Estimated by a model fitted to DFT

InP(100) (F-43m)/CoCr2O4(100) (Fd-3m) interface | ML-estimated r2SCAN+rVV10 | work of separation: 2.35 J/m²
Pt2Ge3(201) (Pnma)/W(110) (Pm-3n) interface | ML-estimated r2SCAN+rVV10 | work of separation: 4.15 J/m²